## Mg impurity in Ru at T = 850 K
ML-DFT (r2SCAN) results
grain boundary segregation free energy: -0.56 eV

## Mn impurity in Au at T = 600 K
ML-DFT (r2SCAN) results
grain boundary segregation free energy: -0.05 eV

## Cl impurity in Ag at T = 700 K
ML-DFT (r2SCAN) results
grain boundary segregation free energy: -0.48 eV

## Pt in Rh at 400 K
ML-DFT (r2SCAN) results
grain boundary segregation free energy: -0.23 eV

## Fe impurity in Cu at T = 600 K
ML-DFT (r2SCAN) results
grain boundary segregation free energy: -0.15 eV

## Se impurity in Mo at T = 550 K
ML-DFT (r2SCAN) results
grain boundary segregation free energy: -1.49 eV

## Rh impurity in Al at T = 400 K
ML-DFT (r2SCAN) results
grain boundary segregation free energy: -0.52 eV

## Zn impurity in Al at T = 450 K
ML-DFT (r2SCAN) results
grain boundary segregation free energy: -0.16 eV

## Y impurity in Pt at T = 400 K
ML-DFT (r2SCAN) results
grain boundary segregation free energy: -0.78 eV

## O impurity in Al at T = 600 K
ML-DFT (r2SCAN) results
grain boundary segregation free energy: -0.32 eV

## P impurity in Ru at T = 650 K
ML-DFT (r2SCAN) results
grain boundary segregation free energy: -1.41 eV

## Mg impurity in Ir at T = 450 K
ML-DFT (r2SCAN) results
grain boundary segregation free energy: -0.45 eV